Learned estimates of DFT results for real and hypothetical materials

Ru$_{5}$Ge$_{3}$ in P4/mmm was studied in ML-r2SCAN, where its bulk modulus equals 249 GPa.
Ce$_{4}$Fe$_{3}$N$_{7}$ in Pmmm was studied in ML-r²SCAN+rVV10, where its bulk modulus equals 165 GPa.
Sr$_{6}$Gd$_{2}$W$_{3}$O$_{18}$ in R$\bar{3}$ was studied in ML-r2SCAN, where its bulk modulus equals 123 GPa.
SrNi$_{3}$Zn$_{2}$ in P6/mmm was studied in ML-r2SCAN, where its bulk modulus equals 106 GPa.
NbInP$_{8}$ in P$\bar{3}$1c was studied in ML-r²SCAN+rVV10, where its bulk modulus equals 75 GPa.
Sr$_{6}$Y$_{4}$Mg$_{9}$Sc$_{6}$Zn$_{15}$ in R3m was studied in ML-r2SCAN, where its bulk modulus equals 46 GPa.
Within ML-r²SCAN+rVV10, RuAsS in P21 is found to have a bulk modulus of 166 GPa.
Cd$_{4}$Ag$_{3}$Sn$_{10}$Sb$_{6}$As$_{3}$ in P6$_{3}$/mmc was studied in ML-PBEsol, where its bulk modulus equals 52 GPa.
InBi$_{5}$Sb$_{2}$Te$_{10}$Se$_{2}$ in Cc was studied in ML-r²SCAN+D4, where its bulk modulus equals 26 GPa.
NiAsO$_{2}$ in P2/c was studied in ML-r2SCAN, where its bulk modulus equals 115 GPa.
Ba2IrAu in P21/m was studied in ML-r2SCAN, where its bulk modulus equals 39 GPa.
Within ML-r2SCAN, Co4Ga2O9 in P-3c1 is found to have a bulk modulus of 264 GPa.
HfTi$_{35}$N$_{42}$ in P1 was studied in ML-r2SCAN, where its bulk modulus equals 263 GPa.
Within ML-r2SCAN, G-phase Ta$_{6}$Co$_{16}$Ge$_{7}$ is found to have a bulk modulus of 222 GPa.
Within ML-r2SCAN, Al6AuGe2 in P-62m is found to have a bulk modulus of 88 GPa.
Within ML-r2SCAN, TbCoSn in Pnma is found to have a bulk modulus of 81 GPa.